ML-DFT (r2SCAN) predicts that YNi2Ga4 (I4/mmm) has an enthalpy of formation of -0.52 eV/atom.
ML-DFT (r2SCAN) predicts that CoGeSc (Pnma) has an enthalpy of formation of -0.68 eV/atom.